Calculated results with some random noise added

* HfO2 in Pca21, 1NN complex of Si substituting for Hf with Zr occupying one Hf site: approximate HSE06 binding energy (positive if they attract) (Fermi level at mid-gap) 0.19 eV
* α-Al2O3, nitrogen atom occupying an oxygen site beside gallium on the aluminum site: approximate HSE06 charge-conserving binding energy for Ga_Al(0) + N_O(+2) → Ga_Al–N_O(+2) 0.16 eV